Properties predicted by machine learning for real and hypothetical materials.

According to ML-DFT (r2SCAN), the (118) surface of CaMgAu2Al in I-4m2 has a work function of 3.57 eV.
At the ML model of a dielectric-dependent hybrid + spin-orbit coupling level, the PbZrO3/KTa0.5Nb0.5O3 interface on a (001) KNbO3 substrate (remark: this method failed a lab check) shows a hole barrier from the first layer into the second of 0.87 eV.
According to ML-DFT (PBEsol), trigonal YbMg2N2 in P-3m1 has a resistivity at 300 K of 21.1 μΩ cm.
According to ML-r2SCAN+D3, non-crystalline SbTeS (atomic ratio Sb:Te:S = 12:67:21) (remark: a learned potential made the glass) has a predicted gap without tail states of 0.91 eV.
At the ML-r2SCAN+rVV10 level, ScAuS2 in C2/m shows a mean electron effective mass of 0.50 electron masses.
At the ML-HSE06 + spin-orbit coupling level, the AlP/In0.125Al0.125Ga0.75P interface on a (001) GaAs substrate (remark: this method failed a lab check) shows a hole barrier from the first layer into the second of -0.49 eV.
According to ML-DFT (r2SCAN), tetragonal Ba2Pd6TaSb in P42/mcm has a plasma frequency of 2.70 eV.
At the ML-r2SCAN+rVV10 with HSE06 band edges level, the W(110)–Ca-terminated CaSnO3(010) interface shows an electron barrier of 0.04 eV.
At the ML-hybrid DFT (HSE06) level, trigonal Cs2Eu2SbAsSe8 in P31c shows a predicted band gap of 1.22 eV.
According to ML-DFT (r2SCAN), a-W7P3 (remark: a learned potential made the glass; the modulus is about 15% above a fully relaxed glass's) has a Young's modulus of 222 GPa.
At the ML-hybrid DFT (HSE06) level, the point defect V_S in monoclinic H13C15SN2O4 in P21/m (remark: further charges may be stable) shows a transition level above valence band (0/-1) of 1.91 eV.
According to ML-r2SCAN+rVV10, Cmcm CrB(010) on Fd-3m C(100) (remark: this method failed a lab check) has a work of separation of 5.41 J/m².
According to ML-r2SCAN+rVV10, bilayer TaRuAs4 (remark: this method failed a lab check) has a work of separation of 0.437 J/m².
At the ML-r2SCAN+rVV10 with HSE06 band edges level, SrH2(100) [Pnma] on Ge(100) [Fd-3m] shows a valence offset (film less substrate) of -2.42 eV.
According to an ML model of a dielectric-dependent hybrid + spin-orbit coupling, the β-(Al0.75Ga0.25)2O3/β-Ga2O3 interface on a (−201) β-Al0.25Sc1.75O3 substrate (remark: this method failed a lab check) has a hole barrier from the first layer into the second of -0.31 eV.
At the ML-r2SCAN+rVV10 with HSE06 band edges level, CaSc2O4(100) [Pnma] on ZnO(10-10) [P63mc] shows a valence offset (film less substrate) of -0.03 eV.
At the ML-hybrid DFT (HSE06) level, non-crystalline GaGeTe (atomic ratio Ga:Ge:Te = 7:33:60) (remark: a learned potential made the glass) shows a predicted gap without tail states of 1.25 eV.
According to ML-r2SCAN+rVV10 with HSE06 band edges, the point defect Sr_Ag in tetragonal AgGa2AsSe2 in I-4m2 (remark: further charges may be stable) has a transition level above valence band (+1/0) of 0.90 eV.
According to ML-r2SCAN+rVV10, amorphous Pb41Zr34Ga25 oxide (remark: a learned potential made the glass) has a density of 6.60 g/cm³.
According to ML-r2SCAN with HSE06 band edges, the point defect N_O in rhombohedral Sr2Zr7O16 in R-3 (growth conditions giving the lowest defect formation energy) (remark: further charges may be stable) has a formation energy with Fermi level in mid gap of 1.26 eV.
According to ML-DFT (r2SCAN), the (11-20) surface of rhombohedral Sr2Re6S11 in R-3c (from the bulk band edges) has an ionization potential of 4.49 eV.
At the ML-DFT (r2SCAN) level, TaGaO4 in I41/a shows a formation energy of -2.67 eV per atom.
At the ML-DFT (r2SCAN) level, orthorhombic Hf2Si2C2N in Cmmm shows a formation energy of -0.76 eV per atom.
According to ML-r2SCAN+rVV10, monoclinic C16H14INO in P21 has a mean electron effective mass of 6.1 electron masses.